Q: What does ML-r2SCAN give for Rh3PtBi4 [Pbcn]?
A: The elastic tensor component C33 is 177 GPa.

Task: estimate the ML-r2SCAN result for tetragonal Fe2BiMgLa [No. 119].
Answer: elastic tensor component C33 103 GPa